These calculated values have been blurred a little, so none is exact

1. zinc-blende ZnSe (F-43m), Cl substituting for Se paired with In substituting for Zn: approximate HSE06 binding energy of the neutral pair 0.63 eV
2. zinc-blende GaAs, O_As-Se_As complex: approximate HSE06 (remark: the host may rearrange around O_As–Se_As(0)) +2/0 charge-state transition energy above the VBM 0.57 eV
3. monoclinic HfO2, nearest-neighbour pair of one Ta atom in place of a host Hf atom and Y on the Hf sublattice: approximate HSE06 binding energy with pair and constituents neutral 4.95 eV
4. 3C-SiC (F-43m), O on the C site next to a vacant Si site: approximate HSE06 (remark: v_Si can rearrange into a lower defect) pair binding energy (O_C(0) + v_Si(-1) → O_C–v_Si(-1)) 4.15 eV
5. wurtzite AlN, C_N substitutional defect next to the C-on-N substitution: approximate HSE06 (remark: C_N–C_N(+4) may not be converged) binding energy (positive if they attract) (C_N(+1) + C_N(+3) → C_N–C_N(+4)) 3.92 eV
6. α-quartz SiO2 (P3221), Hf on Si's site next to interstitial O: approximate HSE06 reaction energy gain for Hf_Si(0) + O_i(-2) → Hf_Si–O_i(-2) 0.7 eV
7. wurtzite GaN (P63mc), Zn_Ga-V_Ga complex: approximate HSE06 (remark: Zn_Ga–v_Ga(+1) can rearrange into a lower defect; the host may rearrange around Zn_Ga–v_Ga(+1); Zn_Ga–v_Ga(0) can rearrange into a lower defect; the host may rearrange around Zn_Ga–v_Ga(0); Zn_Ga–v_Ga can rearrange into a lower defect) E_C − ε(+1/0) 1.96 eV
8. HfZrO4 (Pc), C-on-O substitution and a single Mg atom replacing Hf on neighbouring sites, an ordered alloy: approximate HSE06 energy lowering upon pairing, C_O(-2) + Mg_Hf(-2) → C_O–Mg_Hf(-4) -1.52 eV
9. β-Ga2O3, Mg at a site normally held by Ga directly beside Be substituting for Ga: approximate HSE06 (remark: the host may rearrange around Be_Ga–Mg_Ga(+1)) stabilization energy of the pair in Be_Ga(+1) + Mg_Ga(0) → Be_Ga–Mg_Ga(+1) 0.46 eV
10. bulk hexagonal BN, complex of Be at a B site and C in place of one B atom: approximate HSE06 binding energy of the complex formed via Be_B(-1) + C_B(0) → Be_B–C_B(-1) 0.34 eV
11. diamond, 1NN complex of the Al-on-C substitution with substitutional Be on the C site: approximate HSE06 pair binding energy at total charge 0 5.03 eV
12. CaF2 (Fm-3m), mobile interstitial Cl in charge state +1, fluorite-type: approximate r2SCAN migration energy (in all three dimensions) 0.74 eV
13. ZrSiO4 (I41/amd), nearest-neighbor pair of a V_O vacancy and La in place of one Zr atom: approximate HSE06 binding energy of the complex formed via La_Zr(-1) + v_O(+2) → La_Zr–v_O(+1) 1.26 eV
14. zinc-blende GaP (F-43m), S_P substitutional defect as a nearest neighbour of substitutional Cd on the Ga site: approximate HSE06 neutral-state association energy 2.67 eV
15. bixbyite In2O3, vacant O site beside Hf at an In site: approximate HSE06 energy of the +3/+2 transition below the conduction band bottom 0.07 eV
16. bulk 2H-MoS2, H_i defect with one Nb atom in place of a host Mo atom as its nearest neighbour: approximate HSE06 (remark: at or just beyond a band edge in HSE06) position of the 0/-1 level above the VBM 1.58 eV
17. diamond cubic Si (Fd-3m), Si atom at an interstitial site beside substitutional Bi on the Si sublattice: approximate HSE06 binding energy (attraction positive) for Bi_Si(+1) + Si_i(0) → Bi_Si–Si_i(+1) -0.08 eV
18. bixbyite Sc2O3, Al substituting for Sc next to substitutional N on the O site: approximate HSE06 binding energy of the complex formed via Al_Sc(0) + N_O(+4) → Al_Sc–N_O(+4) 0.67 eV
19. zinc-blende SiGe, single O interstitial with B occupying one Si site as its nearest neighbour, an ordered alloy: approximate HSE06 (remark: B_Si(-1) can rearrange into a lower defect) binding energy (attraction positive) for B_Si(-1) + O_i(0) → B_Si–O_i(-1) 0.26 eV
20. theta-Al2O3, N_O-V_O pair: approximate HSE06 E_B (neutral) 0.84 eV
21. rhombohedral LaAlO3, extra H atom between lattice sites and the Mg_Al substitutional defect side by side: approximate HSE06 energy gain upon Mg_Al(0) + H_i(+1) → Mg_Al–H_i(+1) 0.26 eV
22. monoclinic ZrO2, F atom at an interstitial site beside Ge at a Zr site: approximate HSE06 (remark: Ge_Zr–F_i can rearrange into a lower defect) ε(0/-1) above the valence band maximum 1.84 eV
23. zinc-blende InP (F-43m), vacancy on the P sublattice adjacent to Cd on the In sublattice: approximate HSE06 fixed-charge binding energy (q = 0) 0.73 eV
24. quartz-type GeO2, mobile interstitial Br carrying total charge +1: approximate r2SCAN activation energy for migration (along [0 0 1]) 1.53 eV